Estimates from a network trained on simulations for materials that may not exist (not first-principles results).

We ran ML-DFT-r2SCAN on CaCoNiB2 (space group I-4m2) and found that its predicted energy gap is 0.00 eV.
When the (110) surface of W4MoCr5 (space group P42/nbc) is calculated with ML-DFT-r2SCAN, the work function φ is 4.79 eV.
We ran ML-DFT-r2SCAN on the (311) surface of TiTaV4 (space group F-43m) and found that its work function φ is 3.86 eV.
We ran ML-r2SCAN+rVV10 on P-4m2 AlInAs2(001) [zincblende (100)] on Fm-3m RbBr(100) (remark: this method failed a lab check) and found that its separation work is 0.33 J/m^2.
We ran ML-r2SCAN+rVV10 on SnGeSe3 (space group C2/m) and found that its conduction-band effective mass is 0.36 m0.
We ran ML-RPBE on the (105) surface plane of PtMg2Al (space group P4/mmm) and found that its energy of hydrogen adsorption with the revised Perdew–Burke–Ernzerhof (RPBE) functional is -0.25 eV.
When non-crystalline ZrYOxNy (Zr:Y = 54:46, O:N = 10:90) is calculated with ML-r2SCAN with HSE06's shift (remark: a learned potential made the glass; this method failed a lab check), the predicted Tauc band gap is 2.69 eV.
We ran ML-DFT-r2SCAN on ScTl2BiO4 (space group P4/mmm) and found that its modulus of rigidity is 28.6 GPa.
When an InxGa1−xAs (x = 0.25)/InxGa1−xP (x = 0.75) heterostructure on InP(001) is calculated with ML-HSE06 with spin–orbit coupling (remark: this method failed a lab check), the valence band offset ΔEv (positive if lower in In0.75Ga0.25P) is 0.43 eV.
When a neutral Se vacancy in Li3SbSe3 (space group R3c) (in the selenium-rich limit) is calculated with ML-r2SCAN+rVV10, the formation enthalpy is 2.27 eV.
When Cd(0001) on top of β-NaFeO2-structured LiGaO2(100) is calculated with ML-r2SCAN+rVV10 (remark: this method failed a lab check), the ideal work of separation (W_sep) is 1.18 J/m^2.
When the (010) surface plane of Re3TcC2 (space group Pmc2_1) is calculated with ML-DFT-r2SCAN, the surface formation energy is 3.43 J/m^2.
When monolayer GeS on Ti2CCl2 is calculated with ML-r2SCAN+rVV10 with HSE06 band edges (remark: this method failed a lab check), the n-type SBH is 1.59 eV.
We ran ML-r2SCAN+rVV10 with HSE06 band edges on Pt(111) on top of K2NiF4-structured Sr2TiO4(001) and found that its n-type SBH is 1.41 eV.
When La2Ag2Au15 (space group R-3m) is calculated with ML-DFT-r2SCAN, the plasma energy ħω_p is 4.12 eV.
When Ge(111) with a Ti2Ga overlayer is calculated with ML-r2SCAN with HSE06 band edges (remark: this method failed a lab check), the n-type SBH is 0.51 eV.